Predictions of a model fitted to DFT (not calculations).

rhombohedral lithium tantalate (11-20)/rhombohedral Y6WO12(10-11) junction, coincidence cell 3 by ML-r2SCAN+rVV10 (remark: this method failed a lab check) → work per unit area to separate the interface into two free surfaces 2.26 J/m2
cubic rubidium sulfide (110)/perovskite yttrium scandate (001) junction by ML-r2SCAN+rVV10 (remark: this method failed a lab check) → work per unit area to separate the interface into two free surfaces 0.77 J/m2
trigonal zirconium ditelluride (0001)/cubic zinc selenide (100) junction by ML-r2SCAN+rVV10 (remark: this method failed a lab check) → work per unit area to separate the interface into two free surfaces 0.30 J/m2
orthorhombic antimony trisulfide (100)/CsCl-type NdCd(110) junction, coincidence cell 4 by ML-r2SCAN+rVV10 (remark: this method failed a lab check) → work per unit area to separate the interface into two free surfaces 1.98 J/m2
monoclinic calcium titanium silicate (100)/cubic indium phosphide (111)A junction, coincidence cell 2 by ML-r2SCAN+rVV10 (remark: this method failed a lab check) → work per unit area to separate the interface into two free surfaces 0.71 J/m2
cubic strontium titanate (110)/hexagonal boron nitride (0001) junction by ML-r2SCAN+rVV10 (remark: this method failed a lab check) → work per unit area to separate the interface into two free surfaces 0.34 J/m2
Fd-3m C(111) on C2/m Pt3Si(11-1) by ML-r2SCAN+rVV10 (remark: this method failed a lab check) → work per unit area to separate the interface into two free surfaces 4.54 J/m2
I4/m Nb4N5(100) on P4/mbm Hf3Si2(100) by ML-r2SCAN+rVV10 (remark: this method failed a lab check) → work per unit area to separate the interface into two free surfaces 3.37 J/m2
P63/m Nb3Te4(11-20) on P63/mmc AuSn(10-10) by ML-r2SCAN+rVV10 (remark: this method failed a lab check) → work per unit area to separate the interface into two free surfaces 0.87 J/m2
marcasite-type copper diselenide (010)/tetragonal copper gallium sulfide (110) junction by ML-r2SCAN+rVV10 (remark: this method failed a lab check) → work per unit area to separate the interface into two free surfaces 0.48 J/m2
cubic scandium monoselenide (100)/cubic strontium sulfide (100) junction by ML-r2SCAN+rVV10 (remark: this method failed a lab check) → work per unit area to separate the interface into two free surfaces 0.52 J/m2
P6/mmm ThIr5(0001) on Fd-3m Ge(100) by ML-r2SCAN+rVV10 (remark: this method failed a lab check) → work per unit area to separate the interface into two free surfaces 3.83 J/m2
rock-salt lutetium nitride (100)/tetragonal calcium molybdate (001) junction by ML-r2SCAN+rVV10 (remark: this method failed a lab check) → work per unit area to separate the interface into two free surfaces 0.84 J/m2
P21/m V2O5(001) on Fm-3m Be2C(111) by ML-r2SCAN+rVV10 (remark: this method failed a lab check) → work per unit area to separate the interface into two free surfaces 1.36 J/m2
Pnma Sb2Se3(100) on P42/mnm RuO2(110) by ML-r2SCAN+rVV10 (remark: this method failed a lab check) → work per unit area to separate the interface into two free surfaces 0.75 J/m2
rock-salt potassium iodide (110)/tetragonal molybdenum dioxide (100) junction by ML-r2SCAN+rVV10 (remark: this method failed a lab check) → work per unit area to separate the interface into two free surfaces 0.39 J/m2